ML-r2SCAN+rVV10 predicts that amorphous Si-B-Na-O (cation ratio Si:B:Na = 58:36:6) (remark: a learned potential made the glass) has a density of 2.10 g/cm³.
ML-r2SCAN+rVV10 predicts that amorphous Bi-doped Ta₂O₅ (16 cation % Bi) (remark: a learned potential made the glass) has a density of 7.80 g/cm³.
ML-r²SCAN predicts that LiYbSb (lithium ytterbium antimonide) (Pnma, no. 62) has a predicted band gap of 0.00 eV.
ML-r2SCAN+rVV10 gives amorphous Ge39In27S34 (remark: a learned potential made the glass) a formation energy of -0.23 eV/atom.